Surrogate-model predictions

* cubic MgAu(111)/cubic ZrIr3(100) interface: ML-r2SCAN+rVV10 ideal work of separation (W_sep) 3.39 J m⁻²
* P4/mmm TiAl(001) on Pnma SrRuO3(010): ML-r2SCAN+rVV10 ideal work of separation (W_sep) 7.25 J m⁻²
* tetragonal CdSnAs2(101)/chalcopyrite AgGaTe2(101) interface: ML-r2SCAN+rVV10 ideal work of separation (W_sep) 0.73 J m⁻²
* cubic FeNi3(100)/tetragonal MgF2(100) interface: ML-r2SCAN+rVV10 (remark: this method failed a lab check: work of separation) ideal work of separation (W_sep) 0.5 J m⁻²
* cubic V3Si(110)/trigonal PtSe2(0001) interface: ML-r2SCAN+rVV10 ideal work of separation (W_sep) 3.08 J m⁻²
* P63/mmc TiSe(10-10) on Cmc21 Rb2Se3(010): ML-r2SCAN+rVV10 (remark: this method failed a lab check: work of separation) ideal work of separation (W_sep) 0.56 J m⁻²
* film of Li(110) on SiC(10−10) (4H structure): ML-r2SCAN+rVV10 (remark: this method failed its lab check) separation work 2.88 J m⁻²
* film of La(001) on B-terminated MoB2(0001) (rhombohedral MoB2 type): ML-r2SCAN+rVV10 (remark: this method has passed no lab check, and failed one on pairs that react) separation work 3.8 J m⁻²
* CsCl-type VTc(110)/cubic TiC(100) interface: ML-r2SCAN+rVV10 ideal work of separation (W_sep) 4.05 J m⁻²
* tetragonal Nb4O5(100)/D8m W5Si3(110) interface: ML-r2SCAN+rVV10 ideal work of separation (W_sep) 3.76 J m⁻²
* Pm-3m ScAl3(110) on P63mc ZnO(11-20): ML-r2SCAN+rVV10 (remark: this method failed a lab check: work of separation) ideal work of separation (W_sep) 2.12 J m⁻²
* cubic ZnSe(110)/tetragonal CuAlSe2(103) interface: ML-r2SCAN+rVV10 ideal work of separation (W_sep) 0.44 J m⁻²
* rhombohedral BaTiO3(11-20)/2H delafossite AgAlO2(10-10) interface: ML-r2SCAN+rVV10 ideal work of separation (W_sep) 0.8 J m⁻²
* P42/mnm Ti2N(110) on P-3m1 Zr5Te6(10-10): ML-r2SCAN+rVV10 ideal work of separation (W_sep) 2.55 J m⁻²
* Fe2P-type Pd2Si(0001)/hexagonal LaGa2(0001) interface: ML-r2SCAN+rVV10 ideal work of separation (W_sep) 2.68 J m⁻²
* cubic Cu3Au(100)/cubic SiGe(110) interface: ML-r2SCAN+rVV10 (remark: this method failed a lab check: work of separation) ideal work of separation (W_sep) 2.81 J m⁻²
* rhombohedral LaCuO2(11-20)/orthorhombic Ba3P4(100) interface: ML-r2SCAN+rVV10 ideal work of separation (W_sep) 0.78 J m⁻²
* NaCl-type PaAs(100)/tetragonal Si3Ge(210) [diamond structure (310)] interface: ML-r2SCAN+rVV10 (remark: this method failed a lab check: work of separation) ideal work of separation (W_sep) 1.63 J m⁻²
* film of Ti(0001) on N-terminated Ta2N(−12−11) (ε-Fe2N type): ML-r2SCAN+rVV10 (remark: this method has passed no lab check, and failed one on pairs that react) separation work 4.72 J m⁻²
* pyrochlore Bi2Ir2O7(111)/cubic Nb3Sn(111) interface: ML-r2SCAN+rVV10 ideal work of separation (W_sep) 3.81 J m⁻²
* columbite-type MgNb2O6(100)/orthorhombic SnWO4(010) interface: ML-r2SCAN+rVV10 ideal work of separation (W_sep) 1.58 J m⁻²
* cubic GaP(100)/scheelite-type SrZnF4(001) interface: ML-r2SCAN+rVV10 ideal work of separation (W_sep) 1.06 J m⁻²
* film of Al3Sc(111) on Mg-terminated MgB2(0001) (aluminium diboride type): ML-r2SCAN+rVV10 (remark: this method has passed no lab check, and failed one on pairs that react) separation work 2.04 J m⁻²
* hexagonal CuS(0001)/trigonal Sb2Te(0001) interface: ML-r2SCAN+rVV10 ideal work of separation (W_sep) 0.74 J m⁻²
* Pnma SrCO3(100) on P63/mmc BN(0001): ML-r2SCAN+rVV10 ideal work of separation (W_sep) 0.36 J m⁻²
* hexagonal MoP(0001)/half-Heusler NdPdBi(100) interface: ML-r2SCAN+rVV10 (remark: this method failed a lab check: work of separation) ideal work of separation (W_sep) 2.77 J m⁻²
* orthorhombic ZnCl2(010)/t-HfO2(100) interface: ML-r2SCAN+rVV10 ideal work of separation (W_sep) 1.07 J m⁻²
* tetragonal CdSnP2(110)/B3 BeTe(110) interface: ML-r2SCAN+rVV10 ideal work of separation (W_sep) 1.41 J m⁻²
* hexagonal PtSb(10-10)/tetragonal Zr3Te(110) interface: ML-r2SCAN+rVV10 ideal work of separation (W_sep) 3.43 J m⁻²
* hexagonal Ta4AlC3(0001)/cubic CdTe(111)A interface: ML-r2SCAN+rVV10 (remark: this method failed a lab check: work of separation) ideal work of separation (W_sep) 2.04 J m⁻²
* tetragonal VNi3(001)/rhombohedral BaTiF6(11-20) interface: ML-r2SCAN+rVV10 (remark: this method failed a lab check: work of separation) ideal work of separation (W_sep) 0.97 J m⁻²
* cubic InAs(111)A/trigonal Mg4Ta2O9(0001) interface: ML-r2SCAN+rVV10 ideal work of separation (W_sep) 0.65 J m⁻²